## Zr₅Ru₄Ga (P4/mmm), (113) facet
ML-DFT (r2SCAN) results
γ_surf: 2.18 J m-2

## HfRu₂ (P6₃/mmc), (10-10) facet
ML-r2SCAN+rVV10 results
γ_surf: 2.94 J m-2

## FeNiCoGe₂ (Pmma), (101) facet
ML-DFT (r2SCAN) results
γ_surf: 1.67 J m-2

## Hf3Sc5In2Ir10 (P-3c1), (10-14) surface
ML-DFT (r2SCAN) results
γ_surf: 1.92 J m-2

## Sr₃MgGeN₄ (Pnna), (111) facet
ML-DFT (r2SCAN) results
γ_surf: 1.03 J m-2

## Na₃SrPr₃Lu₂S₁₀ (Cm), (31-1) facet
ML-r2SCAN+rVV10 results
γ_surf: 0.67 J m-2

## Be₆As₄OS (R-3m), (01-15) facet
ML-DFT (r2SCAN) results
γ_surf: 0.43 J m-2

## Ga5SiBi3 (P-43m), (110) surface
ML-r2SCAN+rVV10 results
γ_surf: 0.60 J m-2

## Rb₄BiPa₃O₁₂ (Im-3m), (211) facet
ML-DFT (r2SCAN) results
γ_surf: 0.97 J m-2

## KAgS (Cmcm), (010) surface
ML-r2SCAN+rVV10 results
γ_surf: 0.33 J m-2

## PdTi₂S₄ (C2/m), (110) facet
ML-DFT (r2SCAN) results
γ_surf: 0.44 J m-2

## RbNaS (P4/nmm), (001) surface
ML-DFT (r2SCAN) results
γ_surf: 0.16 J m-2